Estimates, from a fitted model

For each compound: ML-estimated thermal conductivity [W m⁻¹ K⁻¹]; ML-estimated volume per atom [Å³]; ML-estimated Debye temperature Θ_D [K]; ML-estimated formation energy [eV/atom]; ML-estimated tensile modulus [GPa]
PdSiBr6: 1.17 31.2 130 -0.75 15.3
Cs2H2IrO4: 1.27 17.18 180 -1.3 33.7
KV6NO18: 1.73 13.64 380 -2.1 64
Zr(TeO4)2: 5.6 12.31 490 -1.8 200
Ti0.4Si0.6O2: 6.2 11.91 670 -3.2 175
Cs4In2Ge8O21: 1.85 16.24 340 -2.0 87
Cs8Be3B2F20: 0.81 18.63 210 -3.3 29.0
Tm3Nb3MoPb5O20: 0.88 14.07 310 -2.5 108